Estimates for ideal, clean interfaces

NiSb2 (101) (Pnnm) on top of ScPdSb (110) (F-43m) | ML-estimated r2SCAN+rVV10 (remark: this method failed a lab check: work of separation) | interfacial work of separation 1.5 J/m^2
PdSb2 (110) (Pa-3) on top of NdCd (110) (Pm-3m) | ML-estimated r2SCAN+rVV10 | interfacial work of separation 2.3 J/m^2
TiB2 (10-12) (P6/mmm) on top of Hf (10-10) (P6_3/mmc) | ML-estimated r2SCAN+rVV10 | interfacial work of separation 5 J/m^2
V3Sb (100) (Pm-3n) on top of GaF3 (10-14) (R-3c) | ML-estimated r2SCAN+rVV10 (remark: this method failed a lab check: work of separation) | interfacial work of separation 1.9 J/m^2